Surrogate-model predictions

* tetragonal HfH2(112)/rhombohedral Ni3S2(10-11) junction: estimated r2SCAN+rVV10 W_sep 2.19 J/m^2
* trigonal TiTe2(0001)/tetragonal TiAl3(001) junction: estimated r2SCAN+rVV10 W_sep 1.38 J/m^2
* Fm-3m YP(100) on P-3m1 ZrTe2(0001): estimated r2SCAN+rVV10 W_sep 0.51 J/m^2
* bcc Cr(100)/monoclinic MoO2(100) junction: estimated r2SCAN+rVV10 W_sep 2.46 J/m^2
* P-3m1 Sc2C(0001) on P213 RhSi(111): estimated r2SCAN+rVV10 W_sep 3.97 J/m^2
* P6/mmm YB2(10-11) on P-421m AgYTe2(001): estimated r2SCAN+rVV10 (remark: this method failed a lab check: work of separation) W_sep 1.44 J/m^2
* fcc Au(110)/rhombohedral CdCN2(01-12) junction: estimated r2SCAN+rVV10 (remark: this method failed a lab check: work of separation) W_sep 0.87 J/m^2
* Fm-3m Pb(111) on Fm-3m Mg2Sn(110): estimated r2SCAN+rVV10 (remark: this method failed a lab check: work of separation) W_sep 0.96 J/m^2
* tetragonal CoPt(001)/monoclinic NbAs2(10-1) junction: estimated r2SCAN+rVV10 W_sep 3.03 J/m^2
* Cr(110) deposited on Ta3N5(011) (pseudobrookite structure): estimated r2SCAN+rVV10 (remark: this method failed its lab check) W_sep 2.5 J/m^2
* rhombohedral Pd20Te7(01-12)/rhombohedral NaYS2(10-14) junction: estimated r2SCAN+rVV10 (remark: this method failed a lab check: work of separation) W_sep 1.04 J/m^2
* fcc Al(100)/fluorite-type PtIn2(111) junction: estimated r2SCAN+rVV10 W_sep 1.45 J/m^2
* P63/mmc TaS2(0001) on R3m InSe(0001): estimated r2SCAN+rVV10 (remark: this method failed a lab check: work of separation) W_sep 0.27 J/m^2
* Imm2 Cu2SnTe3(010) on I-43m Pd16S7(110): estimated r2SCAN+rVV10 W_sep 1.56 J/m^2
* P-6m2 ZrTe(11-20) on R-3m NaLuS2(10-14): estimated r2SCAN+rVV10 (remark: this method failed a lab check: work of separation) W_sep 0.76 J/m^2
* δ-Ni2Si(100)/monoclinic Zn3Mo2O9(101) junction: estimated r2SCAN+rVV10 (remark: this method failed a lab check: work of separation) W_sep 1.41 J/m^2